A fitted model's guesses for possibly hypothetical materials:

amorphous Si37Y30B18Ge15 oxide; ML-r2SCAN with HSE06's shift (remark: a learned potential made the glass; this method failed a lab check); predicted Tauc bandgap E_g 5.96 eV